Rough figures, taken from calculations and perturbed at random

{"formula": "4H-silicon carbide", "case": "C_Si-Cl_C", "xc": "approximate DFT-HSE06", "remark": "C_Si–Cl_C can rearrange into a lower defect", "(1+/0) charge transition level above the VBM [eV]": 2.95}
{"formula": "cubic Sc2O3", "sg": "Ia-3", "case": "F on O's site next to F on O's site", "xc": "approximate DFT-HSE06", "complex binding energy (neutral pair from neutral constituents, positive means attraction) [eV]": 0.15}
{"formula": "monoclinic zirconium dioxide", "sg": "P2_1/c, no. 14", "case": "interstitial La diffusion, triply positive", "xc": "approximate DFT-r2SCAN", "ΔEm ([1 -1 0] direction) [eV]": 2.34}
{"formula": "monoclinic gallium(III) oxide", "case": "Ca_Ga-Ge_Ga", "xc": "approximate DFT-HSE06", "complex binding energy (Fermi level at the host's own trapped hole's level, positive means attraction) [eV]": -0.03}
{"formula": "alpha-Al2O3", "sg": "R-3c", "case": "Hf on Al's site next to N on O's site", "xc": "approximate DFT-HSE06", "(0/1−) charge transition level below the CBM [eV]": 0.43}
{"formula": "ferroelectric orthorhombic hafnia", "case": "point defect Ti_Hf", "xc": "approximate DFT-HSE06", "remark": "the host may rearrange around Ti_Hf(+2)", "(2+/1+) charge transition level above the VBM [eV]": 0.32}
{"formula": "alpha-quartz silicon dioxide", "case": "S_O-K_i", "xc": "approximate DFT-HSE06", "remark": "S_O–K_i(+2) is lower with its parts further apart", "complex binding energy ((S_O-K_i)²⁺ formed from S_O¹⁺ + K_i¹⁺, positive means attraction) [eV]": -1.13}
{"formula": "bixbyite indium(III) oxide", "sg": "Ia-3, no. 206", "case": "interstitial Mo diffusion, net charge +6", "xc": "approximate DFT-HSE06", "remark": "r2SCAN's barrier changed by -0.56 eV from the smaller supercell to the larger, so it may not be converged in the cell's size; In r2SCAN another form that isn't compact lies up to 0.7 eV below the one that the barrier counts from; The lowest form's or the saddle's largest moves, in the smaller cell and then in HSE06, add up to over 0.8 Å, so HSE06's value is less sure", "3D migration energy barrier Em [eV]": 2.06}
{"formula": "wurtzite gallium(III) nitride", "sg": "P6_3mc, no. 186", "case": "Mg_Ga-Mn_Ga", "xc": "approximate DFT-HSE06", "complex binding energy (neutral pair from neutral constituents, positive means attraction) [eV]": 1.53}
{"formula": "wurtzite aluminum nitride", "sg": "P6_3mc, no. 186", "case": "Y_Al-V_Al", "xc": "approximate DFT-HSE06", "remark": "Y_Al–v_Al(+1) can rearrange into a lower defect; Y_Al–v_Al can rearrange into a lower defect; the host may rearrange around Y_Al–v_Al(+1)", "(1+/0) charge transition level above the VBM [eV]": 0.9}
{"formula": "wurtzite ZnO", "sg": "P63mc", "case": "In on Zn's site next to In on Zn's site", "xc": "approximate DFT-HSE06", "complex binding energy ((In_Zn-In_Zn)²⁺ formed from In_Zn¹⁺ + In_Zn¹⁺, positive means attraction) [eV]": -0.36}
{"formula": "InGaZnO4 (IGZO)", "sg": "P2/m, no. 10", "case": "Sn_In-W_In, ordered alloy structure", "xc": "approximate DFT-HSE06", "remark": "Sn_In–W_In(+4) may not be converged", "(4+/3+) charge transition level above the VBM [eV]": 1.33}